Rough figures, taken from calculations and perturbed at random

β-Ga2O3 (C2/m), Be_Ga substitutional defect in the first coordination shell of the N-on-O substitution by approximate HSE06 (remark: Be_Ga–N_O(+1) is lower with its parts further apart) → +1/-1 level relative to the VBM 1.49 eV
ferroelectric orthorhombic HfO2, fluorine atom occupying an oxygen site paired with a Mg_Hf substitution by approximate HSE06 → -1/-3 ionization level above the VBM 6.26 eV
TiC (Fm-3m), ruthenium migration by the vacancy mechanism, rock-salt, on Ti's site, paired with a vacancy of Ti by approximate r2SCAN (remark: The search reached its limit of time before it had tried every likely hop, so a lower path is likelier than usual; The C atoms round a vacancy of Ti can bond to each other in many ways, of which a search meets only some) → kinetic barrier to long-range diffusion (in all three dimensions) 5.62 eV
hafnon, HfSiO4, complex of one Y atom in place of a host Hf atom and La at a site normally held by Hf at nearest-neighbour separation by approximate HSE06 → binding energy (positive if they attract) (between neutral defects) 0.49 eV
wurtzite AlN (P63mc), Ge on Al's site next to a vacancy of N by approximate HSE06 (remark: Ge_Al–v_N(+4) may not be converged; at or just beyond a band edge in HSE06) → transition level above valence band (+4/+3) -0.49 eV
α-Al2O3, Ga_Al–V_Al complex, q = -3 by approximate r2SCAN → migration energy (in all three dimensions) 1.83 eV
α-quartz SiO2 (P3221), C on Si's site by approximate HSE06 → transition level below conduction band (+1/0) 6.43 eV
A-type La2O3, first-neighbour pair formed by a single Sr atom replacing La and one Zr atom in place of a host La atom by approximate HSE06 (remark: a level of Zr_La(0) may be missing) → E_B (neutral) 4.22 eV
bixbyite In2O3, V_In-H_i complex by approximate HSE06 → binding energy of the complex formed via v_In(-3) + H_i(+1) → v_In–H_i(-2) 2.54 eV
diamond, substitutional P on the C site as a nearest neighbour of the P-on-C substitution by approximate HSE06 (remark: P_C–P_C(0) has rearranged away from the named sites; the host may rearrange around P_C–P_C(0)) → +2/0 level below the conduction band minimum 2.02 eV
Hf0.5Zr0.5O2 in hafnia's polar orthorhombic form, with Hf and Zr in alternate (001) planes, 1NN complex of La substituting for Hf with Ta occupying one Hf site by approximate HSE06 → binding energy of the pair in charge state -1 0.34 eV
wurtzite ZnO (P63mc), S substituting for O and Ag occupying one Zn site side by side by approximate HSE06 (remark: Ag_Zn–S_O(+5) can rearrange into a lower defect; Ag_Zn–S_O(+5) has rearranged away from the named sites; the host may rearrange around Ag_Zn–S_O(+5); Ag_Zn–S_O(+5) may not be converged; the host may rearrange around S_O(+2)) → binding energy of the complex formed via Ag_Zn(+1) + S_O(+2) + 2 h⁺ → Ag_Zn–S_O(+5) 3.79 eV